Note: every value here is a machine-learned estimate of the named method's result; none was calculated or measured. Some random noise has been added.

With exchange and correlation described by estimated r2SCAN, the work of adhesion (energy per area to part the interface into relaxed surfaces, leaving the impurity where the energy is lower) for WSi-terminated W$_5$Si$_3$(110) covered first with N at 9.7 atoms per nm² and then with CoAl(110) (remark: not checked against measurements) is 2.1 J/m2.
Property: separation energy per unit area (after relaxation, impurity kept on the side that minimizes the energy); system: a layer of Ru(0001) on a substrate of SrO(110) with an amount of C equivalent to 0.11 ML sandwiched between them (remark: this method failed a lab check: a work of adhesion's change between two substrates); estimated r2SCAN+rVV10 value: about 1.5 J/m2.
Next is Na(110)/Ru-terminated RuSi(111) with 8.2 atoms/nm² of N between film and substrate (remark: this method has passed no lab check, and failed one on pairs that react), where estimated r2SCAN+rVV10 puts the relaxed work of separation (impurity left on the energetically preferred surface) at about 2.12 J/m2.
The estimated r2SCAN+rVV10 number for the relaxed separation work of Ru(0001) deposited over 2.8 atoms of B per square nanometre on La$_2$SiO$_5$(-101) (remark: this method failed a lab check: a work of adhesion's change between two substrates) is 1.43 J/m2.
[estimated r2SCAN] The relaxed interfacial work of separation for the V(110)/PbF$_2$(111) stack with Cl at 0.40 monolayer coverage between the layers (remark: not checked against measurements) is about 0.47 J/m2.
Within estimated r2SCAN+rVV10, the interfacial work of separation (both surfaces relaxed, impurity retained by the one that binds it more strongly) for Sn(100)/CaF$_2$(111) with 1.4e15 atoms/cm² of P between film and substrate (remark: this method failed a lab check: a work of adhesion's change between two substrates) comes to about 0.3 J/m2.
In the estimated r2SCAN description of Tl(0001) bonded to Ti-terminated Ti$_2$AlN(0001) with C at 8.1 atoms per nm² in between (remark: not checked against measurements), the work of separation is 1.43 J/m2.
The estimated r2SCAN+rVV10 result for the relaxed adhesion energy (work per area to split the interface, minimized over which surface keeps the impurity) of CuAu(101) on Cu$_2$O(111) with Cl at 8.6 atoms per nm² where the two meet (remark: this method failed a lab check: a work of adhesion's change between two substrates) is 1.1 J/m2.
Property: work of separation after relaxation; system: Ti(0001) on SnO$_2$(110) with Cr at an areal density of 9.3 nm^-2 trapped beneath the film (remark: not checked against measurements); estimated r2SCAN value: about 5.05 J/m2.
When YB$_2$(10-11) covered first with O at a coverage of 0.11 ML and then with Be(0001) (remark: this method has passed no lab check, and failed one on pairs that react) is treated with estimated r2SCAN+rVV10, the relaxed separation energy per unit area is 1.8 J/m2.
At the estimated r2SCAN+rVV10 level, the film-substrate work of separation (including relaxation, with the impurity remaining on the surface where it is more stable) for the TiN(001)-on-baddeleyite-type HfO$_2$(111) interface carrying a sheet density of 8.2e14 Zr atoms per cm² (remark: this method failed a lab check: a work of adhesion's change between two substrates) is about 1.9 J/m2.
[estimated r2SCAN] The relaxed interfacial work of separation for Pt(001) on MgO(110) with 4.7 H atoms per square nanometre trapped beneath the film (remark: not checked against measurements) is about 1.4 J/m2.
Based on estimated r2SCAN, the interfacial work of separation for a film of W(110) on RhSi(001) with an amount of Ti equivalent to 0.25 ML at the interface (remark: not checked against measurements) is estimated at about 3.5 J/m2.
Going by estimated r2SCAN, the work of separation for a layer of CuAu(101) on a substrate of NaF(001) with Mg at 2/3 monolayer coverage sandwiched between them (remark: not checked against measurements) should be 0.5 J/m2.
The interfacial work of separation (both surfaces relaxed, impurity retained by the one that binds it more strongly) for Rh(111) on TiN(001) with 1.3e15 S atoms per square centimetre where the two meet (remark: not checked against measurements), according to estimated r2SCAN, is 0.8 J/m2.
